# Machine-learning estimates for real and hypothetical materials (not simulated directly)

Calculations on BaZn [Cmcm] with ML-r²SCAN yield a resistivity at 300 K of 66 μΩ cm.
Calculations on AlSi6Pt3 [Pmmm] with ML-r²SCAN yield a resistivity at 300 K of 31.6 μΩ cm.
Calculations on Mg3Zr2Sc3Ga3Rh3 [P1] with ML-r²SCAN yield a resistivity at 300 K of 78 μΩ cm.
Calculations on Y3AsTe2 [Immm] with ML-r²SCAN yield a resistivity at 300 K of 31.4 μΩ cm.
With ML-r²SCAN, we obtain for YZrIr [Pnma] a resistivity at 300 K of 82 μΩ cm.
With ML-r²SCAN, we obtain for Ce2BiS4 [R-3m] a resistivity at 300 K of 133 μΩ cm.
With ML-r²SCAN, we obtain for BaSc2Ga6 [P6/mmm] a resistivity at 300 K of 58 μΩ cm.
With ML-r²SCAN, we obtain for Y5Al6Fe7Os2 [R-3m] a resistivity at 300 K of 110 μΩ cm.